| Crystal | Symmetry | Case | Theory | Remark | Result |
|---|---|---|---|---|---|
| Ca1 O7 Ru5 | Cmcm | - | ML-HSE06 hybrid DFT | - | heat of formation -1.21 eV per atom |
| Fe4 O11 Sb2 | P-1 | v_O^0, under oxygen-rich conditions | ML-r2SCAN meta-GGA | - | formation enthalpy 2.30 eV |
| amorphous aluminum silicon lanthanum oxide (Al0.64Si0.25La0.11O1.625) | - | - | ML-r2SCAN with HSE06's shift | a learned potential made the glass; this method failed a lab check | estimated E_g (Tauc) 6.50 eV |
| Hg1 Se2 Zn1 | P-4m2 | - | ML-r2SCAN+rVV10 | without LO-TO splitting | highest-frequency Γ mode without LO–TO splitting 203 1/cm |
| amorphous Co36Hf31P33 | - | - | ML-r2SCAN meta-GGA | a learned potential made the glass; the modulus is about 15% above a fully relaxed glass's | Young modulus 169 GPa |
| Rh(111) on Y2SiO5(001) (X2 oxyorthosilicate structure) | - | - | ML-r2SCAN+rVV10 with HSE06 band edges | - | n-SBH 3.71 eV |
| As2 Si1 Zn1 | I-42d | - | ML-HSEsol | - | estimated E_g 1.75 eV |
| Au1 La4 Na1 O8 | Cmmm | (130) surface, from the bulk band edges | ML-r2SCAN meta-GGA | - | VBM depth below vacuum 4.93 eV |
| SiGe(100) with a HfGe overlayer | - | - | ML-r2SCAN meta-GGA | - | interface energy 1.28 J/m2 |
| Ag4 Hf2 K1 Te8 Tl3 | P4_2/mcm | - | ML-r2SCAN+rVV10 | without LO-TO splitting | highest-frequency Γ mode without LO–TO splitting 197 1/cm |
| As1 C1 Gd3 | Pm-3m | - | ML-r2SCAN meta-GGA | - | heat of formation -0.83 eV per atom |
| Ni9 Sb2 Zr1 | R-3m | v_Ni^0, under nickel-rich conditions | ML-r2SCAN meta-GGA | - | formation enthalpy 0.42 eV |
| Te1 Tl1 Y2 | P4/mmm | - | ML-r2SCAN+rVV10 | - | modulus of rigidity (G) 30.2 GPa |
| C22H38F6CrCl8O4P | P-1 | - | ML-r2SCAN+rVV10 | - | estimated E_g 2.72 eV |
| Na3CoO4 | I4/mmm | (100) surface | ML-r2SCAN+U | - | VBM depth below vacuum 4.56 eV |
| Sc2TlSn2Te13 | Immm | - | ML-r2SCAN meta-GGA | - | heat of formation -0.48 eV per atom |